Surrogate-model predictions for materials that may not exist

Within ML-r2SCAN+rVV10 with HSE06 band edges, monolayer PdS2 on Ag(100) (remark: this method failed a lab check) is found to have an electron barrier height of 0.45 eV.
an InGaO3 (11-20) (P63/mmc)/NdSb (100) (Fm-3m) stack was studied in ML-r2SCAN+rVV10 (remark: this method failed a lab check), where its ideal work of separation equals 1.46 J/m^2.
Within ML-r²SCAN, Ca3Ti2O7 (Cmc21) (remark: without LO-TO splitting) is found to have a top zone-centre optical mode of 784 cm-1.
Cl10FePdW (C2/c) was studied in ML-HSE, where its electronic dielectric constant equals 4.29.
Within ML-r2SCAN+rVV10, Cr3S8W (P-1) is found to have an E_form of -0.77 eV/atom.
amorphous Ge11S9Te60Se20 was studied in ML-r2SCAN with HSE06's shift (remark: a learned potential made the glass; this method failed a lab check), where its predicted Tauc gap equals 0.73 eV.
Magnesium vacancy (V_Mg) diffusion in BeHg2MgO4 (I-42m) (ion charge: 2, path: the easiest) was studied in ML-HSE06 on a learned potential's paths, where its activation energy for migration equals 1.67 eV.
Within ML-r2SCAN on a learned potential's paths, gallium diffusing interstitially in Ga3NZr3 (Fd-3m) (path: the easiest) is found to have an activation energy for migration of 0.56 eV.